Estimates, from a fitted model

For each compound: ML-estimated fundamental gap [eV]; ML-estimated θ_D [K]; ML-estimated relative permittivity
Na3F5: 3.22, 343, 5.9
Rb2Cd(GeSe3)2: 2.17, 159, 9
SrN0.06O1.94: 3.42, 378, 12
Mg2O10Si3Ti: 4.34, 707, 9
Li3.9Al1.1TeO6: 4.99, 589, 11
Rb2Ag0.94Na0.06As3S6: 2.09, 180, 12
ZnAgPS3: 2.65, 253, 10
TiTe0.03S1.97: 0.62, 325, 90
Zn0.77Cd0.23Te: 2.01, 206, 10
RbFePbS4: 1.15, 174, 15
EuErNiSe3: 1.20, 219, 15
Ag0.129Cu0.516Ga0.615Ge0.38S2: 2.39, 313, 9
Ag3.1Ba6Sn3.9S16: 2.01, 226, 14
Pbcm Mn4Fe(SbSe5)2: 0.75, 209, 24
wurtz-stannite CdSiAg2S4: 2.68, 227, 9
CrGe2O5: 2.97, 536, 11